Estimates for ideal, clean interfaces

With ML-r2SCAN+rVV10, we obtain for cubic perovskite RbGeI₃ (100) on a tetragonal Sr₂TiO₄ (001) substrate a work of separation of 0.4 J/m².

With ML-r2SCAN+rVV10, we obtain for Be (0001) bonded to Li₂CO₃ (001) (remark: this method failed a lab check: a work of adhesion's change between two substrates) a work of separation of 0.3 J/m².

With ML-r2SCAN+rVV10, we obtain for P6322 Ni3N(0001) on R-3m TlErS2(0001) (remark: this method failed a lab check: work of separation) a work of separation of 0.9 J/m².

With ML-r2SCAN+rVV10, we obtain for hexagonal Ta₅N₆ (0001) on an orthorhombic BaCO₃ (100) substrate (remark: this method failed a lab check: work of separation) a work of separation of 1.5 J/m².

Calculations on tetragonal Nb₃B₂ (100) on a Mn5Si3-type Y₅Si₃ (101̄0) substrate with ML-r2SCAN+rVV10 yield a work of separation of 3.3 J/m².

Calculations on cubic V₃Sb (110) on an inverse perovskite Ti₃InN (110) substrate with ML-r2SCAN+rVV10 yield a work of separation of 4.8 J/m².

With ML-r2SCAN+rVV10, we obtain for β-Co (111) on an orthorhombic Li₂PdO₂ (001) substrate (remark: this method failed a lab check: work of separation) a work of separation of 1 J/m².

Calculations on Pm-3m CoAl(100) on P6/mmm LaZn5(0001) with ML-r2SCAN+rVV10 yield a work of separation of 4.7 J/m².

With ML-r2SCAN+rVV10, we obtain for tetragonal NbP (101) on a trigonal MgCl₂ (0001) substrate (remark: this method failed a lab check: work of separation) a work of separation of 0.2 J/m².

Calculations on face-centered cubic Rh (100) on an α-BaCu₂Se₂ (001) substrate with ML-r2SCAN+rVV10 (remark: this method failed a lab check: work of separation) yield a work of separation of 3 J/m².

With ML-r2SCAN+rVV10, we obtain for cubic K₂PdCl₆ (110) on a cubic PbTiO₃ (110) substrate a work of separation of 0.5 J/m².

With ML-r2SCAN+rVV10, we obtain for Pmmn RuB2(100) on P-3m1 SrMg2Bi2(10-11) (remark: this method failed a lab check: work of separation) a work of separation of 1.3 J/m².

With ML-r2SCAN+rVV10, we obtain for orthorhombic Cu₃Ge (001) on a 4H-CdBr₂ (0001) substrate (remark: this method failed a lab check: work of separation) a work of separation of 0.3 J/m².

With ML-r2SCAN+rVV10, we obtain for Fd-3m LaPt2(100) on Fm-3m MgS(100) (remark: this method failed a lab check: work of separation) a work of separation of 1 J/m².

Calculations on Imma BaAg2(112) on P6/mmm TaB2(10-12) with ML-r2SCAN+rVV10 yield a work of separation of 2.2 J/m².

Calculations on hexagonal ZrB₂ (101̄1) on a monoclinic Ir₄Si₅ (001) substrate with ML-r2SCAN+rVV10 yield a work of separation of 3.4 J/m².

With ML-r2SCAN+rVV10, we obtain for Fm-3m Pd(110) on Pm-3m FeCo(110) a work of separation of 4.1 J/m².

Calculations on body-centered cubic Ra (110) on an orthorhombic Y₃Ge₅ (010) substrate with ML-r2SCAN+rVV10 yield a work of separation of 1.2 J/m².

Calculations on tetragonal Zr₃GeO₈ (001) on a cubic RbBr (100) substrate with ML-r2SCAN+rVV10 yield a work of separation of 0.4 J/m².

With ML-r2SCAN+rVV10, we obtain for I4/m Nb4N5(001) on I41md NbP(001) a work of separation of 3.6 J/m².

Calculations on P63/mmc Ti2AlN(0001) on P312 SrGeTeO6(11-20) with ML-r2SCAN+rVV10 (remark: this method failed a lab check: work of separation) yield a work of separation of 5.5 J/m².

With ML-r2SCAN+rVV10, we obtain for cubic NiMnSb (111) on a Mn5Si3-type Y₅Si₃ (0001) substrate a work of separation of 2.5 J/m².

Calculations on tetragonal Hf₃Si₂ (110) on a face-centered cubic Ni (100) substrate with ML-r2SCAN+rVV10 yield a work of separation of 5.1 J/m².

With ML-r2SCAN+rVV10, we obtain for orthorhombic ScGe₂ (021) on a hexagonal YSi₂ (101̄0) substrate a work of separation of 1.9 J/m².

Calculations on P-3m1 La2O3(0001) on P312 SrGeTeO6(11-20) with ML-r2SCAN+rVV10 yield a work of separation of 1.7 J/m².

With ML-r2SCAN+rVV10, we obtain for fcc Cu (100) on a tetragonal Ta₄N₅ (001) substrate a work of separation of 2.1 J/m².

Calculations on β-BiF₃ (010) on a cubic SrSe (100) substrate with ML-r2SCAN+rVV10 yield a work of separation of 0.6 J/m².

With ML-r2SCAN+rVV10, we obtain for P63/mmc AuSn(10-11) on P42/mmc PtS(101) (remark: this method failed a lab check: work of separation) a work of separation of 1.5 J/m².

Calculations on hexagonal LiPd (101̄0) on a half-Heusler NbFeSb (100) substrate with ML-r2SCAN+rVV10 (remark: this method failed a lab check: work of separation) yield a work of separation of 2.8 J/m².

Calculations on orthorhombic V₆Si₅ (010) on a tetragonal FePt (101) substrate with ML-r2SCAN+rVV10 yield a work of separation of 4.2 J/m².

With ML-r2SCAN+rVV10, we obtain for In (101) bonded to Ca-terminated CaSnO₃ (010) (remark: this method failed a lab check: a work of adhesion's change between two substrates) a work of separation of 0.7 J/m².

Calculations on orthorhombic Mo₂C (010) on a tetragonal Ir₃Si (101) substrate with ML-r2SCAN+rVV10 yield a work of separation of 5 J/m².